Values estimated by a neural network for possibly hypothetical materials.

[ML-r2SCAN] Ac2Ta2Ga2Sn3O13 (space group Pnc2): formation energy from the elements = -2.56 eV/atom
[an ML model of a dielectric-dependent hybrid + spin-orbit coupling] β-AlIn0.5Ga0.5O3/β-In0.25Ga1.75O3 on β-Al0.25Ga1.75O3(010) (remark: this method failed a lab check): conduction-band edge of the second layer above that of the first layer = -0.26 eV
[ML-HSE06] BaSrTeO5 (space group I222), yttrium substituting for barium (remark: further charges may be stable): trap level E_t − E_v (+/0) = 3.33 eV
[ML-RPBE] MgZnGe(001) surface (space group Pnma): RPBE adsorption energy of O = -0.58 eV
[ML-r2SCAN] a-Al2O3/crystalline Mo3Pd interface, interfacial oxygen 4.5 nm⁻² (remark: a learned potential made the glass): W_sep (unrelaxed) = 1.95 J/m2
[ML-r²SCAN+D3] a-Ga-S-Ge (23 at.% S and 20 at.% Ge, balance Ga) (remark: a learned potential made the glass): formation energy = -0.35 eV/atom
[ML-r²SCAN+rVV10 with HSE06 band edges] KPrTe4 (space group P4/nbm), oxygen substituting for praseodymium (remark: further charges may be stable; 4f levels left out): trap level E_t − E_v (0/-) = 0.05 eV
[ML-r2SCAN] MoCo2Cu (space group Amm2): formation energy from the elements = 0.16 eV/atom
[ML-r2SCAN] CsAg3Se2 (space group R3): effective mass of electrons = 0.238 m0
[ML-r²SCAN+rVV10 with HSE06 band edges] RbH(100) (Fm-3m) on an AlPO4(10-10) (P3121) substrate: valence-band edge of the film above that of the substrate = 5.37 eV
[an ML model of the study of adsorption in HSE06 (starting from r²SCAN's structures)] HfMoO5(011) surface (space group P21/c): adsorption energy E_ads of H at the HSE06 level = -0.40 eV
[ML-r²SCAN+rVV10] amorphous Al61Si20Hf19 oxide (remark: a learned potential made the glass): E = 132 GPa